Estimates from a network trained on simulations for known or invented materials:

Calculations on GaFeRhZn in F-43m with ML-r2SCAN yield a zero point energy of 31 meV/atom.
With ML-r2SCAN, we obtain for Ge2 Li1 N3 in No. 36 a zero point energy of 86 meV/atom.
Calculations on Al1 Ba1 O6 V1 in No. 149 with ML-r2SCAN yield a zero point energy of 70 meV/atom.
With ML-r2SCAN, we obtain for Na2CuCl4 in P-1 a zero point energy of 29 meV/atom.
With ML-r2SCAN, we obtain for O4 Pt1 Zn2 in No. 2 a zero point energy of 65 meV/atom.
With ML-r2SCAN+rVV10, we obtain for Br5 K1 Sn2 in No. 140 a zero point energy of 16 meV/atom.
Calculations on MnHfSnO6 in P42nm with ML-r2SCAN+U yield a zero point energy of 72 meV/atom.
Calculations on SrAl2Se2S2 in Cccm with ML-r2SCAN yield a zero point energy of 40 meV/atom.
With ML-r2SCAN+rVV10, we obtain for Cs3 S12 Se2 Si3 Tm3 in No. 2 a zero point energy of 39 meV/atom.
With ML-r2SCAN, we obtain for Na2HfF6 in P-62m a zero point energy of 50 meV/atom.
With ML-r2SCAN, we obtain for As1 Mg2 N3 Si2 in No. 12 a zero point energy of 81 meV/atom.
With ML-r2SCAN, we obtain for Ba2 Ca1 H6 in No. 127 a zero point energy of 106 meV/atom.